compound; symmetry; theory; result
BaNdZn3AlO7; P63mc; ML-r2SCAN; hole mass (in the ab plane) 3.3 m_e
BaGa₂AsRhSe₅; P-1; ML-HSE06; refractive index 2.86
Zr₂PtIr; P4/mmm; ML-r2SCAN; absorption of a small sphere in water (400 to 700 nm) 16.6 μm²/μm³
SrNi₂RuGa₄; R-3m; ML-r2SCAN; daylight through a 10 nm film 32.6 %